Estimates for ideal, clean interfaces

Q: What does ML-predicted r2SCAN+rVV10 give for cubic Nb(111) on top of orthorhombic Ru5Si3(100)?
A: The work of separation is 5.4 J m⁻².

Q: What does ML-predicted r2SCAN+rVV10 give for cubic Pd3Sn(100) on top of cubic KH(100) (remark: this method failed a lab check: work of separation)?
A: The work of separation is 1.4 J m⁻².

Q: What does ML-predicted r2SCAN+rVV10 give for cubic LuPd(111) on top of rhombohedral Al2O3(0001) (remark: this method failed a lab check: work of separation)?
A: The work of separation is 3.3 J m⁻².

Q: What does ML-predicted r2SCAN+rVV10 give for cubic Rh(111) on top of monoclinic TaSb2(20-1)?
A: The work of separation is 3 J m⁻².

Task: estimate the ML-predicted r2SCAN+rVV10 result for trigonal Ti3O(0001) on top of cubic Ni3Ge(110).
Answer: work of separation 5.5 J m⁻²

Q: What does ML-predicted r2SCAN+rVV10 give for tetragonal Bi2O2Se(103) on top of orthorhombic Sb2Se3(101)?
A: The work of separation is 0.5 J m⁻².

Task: estimate the ML-predicted r2SCAN+rVV10 result for cubic PdGa(100) on top of cubic Cs2TeBr6(100) (remark: this method failed a lab check: work of separation).
Answer: work of separation 0.3 J m⁻²

Task: estimate the ML-predicted r2SCAN+rVV10 result for hexagonal MoP(10-10) on top of tetragonal FePt(001).
Answer: work of separation 4.3 J m⁻²

Task: estimate the ML-predicted r2SCAN+rVV10 result for cubic Mo3Ge(110) on top of cubic Lu2O3(110) (remark: this method failed a lab check: work of separation).
Answer: work of separation 2.3 J m⁻²

Q: What does ML-predicted r2SCAN+rVV10 give for tetragonal Nb3Si2(100) on top of cubic Tl2PtCl6(100) (remark: this method failed a lab check: work of separation)?
A: The work of separation is 2.3 J m⁻².

Q: What does ML-predicted r2SCAN+rVV10 give for Pm-3m LaPb3(111) on Fm-3m LiCl(100) (remark: this method failed a lab check: work of separation)?
A: The work of separation is 0.4 J m⁻².

Q: What does ML-predicted r2SCAN+rVV10 give for Imm2 SrSi6N8(010) on I4/mmm Dy2O2Te(102)?
A: The work of separation is 1.3 J m⁻².

Task: estimate the ML-predicted r2SCAN+rVV10 result for Fm-3m Pb(100) on P-3m1 Ge2As2Te5(0001) (remark: this method failed a lab check: work of separation).
Answer: work of separation 0.5 J m⁻²

Q: What does ML-predicted r2SCAN+rVV10 give for Pnnm Pd2B(110) on Fm-3m GeTe(111) (remark: this method failed a lab check: work of separation)?
A: The work of separation is 1.5 J m⁻².

Task: estimate the ML-predicted r2SCAN+rVV10 result for Fd-3m YPt2(110) on P63/mmc Nb2GaC(0001).
Answer: work of separation 4.4 J m⁻²

Task: estimate the ML-predicted r2SCAN+rVV10 result for cubic CoAl(110) on top of rhombohedral InGaZnO4(11-20) (remark: this method failed a lab check: work of separation).
Answer: work of separation 2.3 J m⁻²